Surrogate-model predictions

ML-predicted HSE06 gives Hf_Si-Ca_Si in alpha-quartz silicon dioxide (remark: shallow levels aren't counted) a (2+/+) defect level above the top of the valence band of 0.13 eV.
estimated HSE06 gives Sn_Si-Na_Si in β-silicon nitride (remark: shallow levels aren't counted) a (+/0) defect level above the top of the valence band of 0.45 eV.
surrogate HSE06 gives Sn_Ti-Be_Sr in tetragonal STO (remark: shallow levels aren't counted) a (+/0) defect level above the top of the valence band of 0.5 eV.
ML-estimated HSE06 gives Li on Al's site next to interstitial F in alpha-Al2O3 (space group R-3c) (remark: shallow levels aren't counted) a (0/-) defect level above the top of the valence band of 1.34 eV.
ML-estimated HSE06 predicts that Liᵢ-Re_Hf in monoclinic HZO (space group Pc, monoclinic) (ordered alloy) (remark: shallow levels aren't counted) has a (3-/4-) defect level above the top of the valence band of 5.34 eV.
estimated HSE06 gives Si_O-P_Hf in baddeleyite-type hafnia (remark: shallow levels aren't counted) a (-/3-) defect level above the top of the valence band of 4.85 eV.
estimated HSE06 predicts that Naᵢ-Se_Si in silicon-I (remark: shallow levels aren't counted) has a (2+/+) defect level above the top of the valence band of 0.21 eV.
ML-HSE06 predicts that V_O-Cl_O in bixbyite indium(III) oxide (space group Ia3̄, cubic) (remark: shallow levels aren't counted) has a (2+/+) defect level above the top of the valence band of 2.42 eV.
ML-predicted HSE06 gives V_B-Ca_B in h-boron nitride (space group P6₃/mmc, hexagonal) (remark: shallow levels aren't counted) a (+/0) defect level above the top of the valence band of 1.31 eV.
ML-estimated HSE06 predicts that Li_Si-Ag_Zr in zircon (ZrSiO₄) (remark: shallow levels aren't counted) has a (+/0) defect level above the top of the valence band of 0.45 eV.
ML-HSE06 predicts that Niᵢ-V_P in zinc-blende gallium(III) phosphide (remark: shallow levels aren't counted) has a (2+/+) defect level above the top of the valence band of 0.13 eV.
estimated HSE06 predicts that Sc on Al's site next to interstitial O in wurtzite AlN (space group P63mc) (remark: shallow levels aren't counted) has a (0/2-) defect level above the top of the valence band of 2.99 eV.
surrogate HSE06 gives Pt on Ge's site next to interstitial Li in diamond-cubic Ge (space group Fd-3m) (remark: shallow levels aren't counted) a (0/-) defect level above the top of the valence band of 0.43 eV.
ML-estimated HSE06 predicts that Zr_Ga-Ta_Ga in monoclinic gallium(III) oxide (remark: shallow levels aren't counted) has a (2+/+) defect level above the top of the valence band of 3.4 eV.
ML-HSE06 gives C on N's site next to Ca on Ga's site in wurtzite GaN (space group P63mc) (remark: shallow levels aren't counted) a (4+/2+) defect level above the top of the valence band of 0.62 eV.
ML-estimated HSE06 gives Ga on Zn's site next to W on Zn's site in zinc-blende ZnSe (space group F-43m) (remark: shallow levels aren't counted) a (2+/+) defect level above the top of the valence band of 1.22 eV.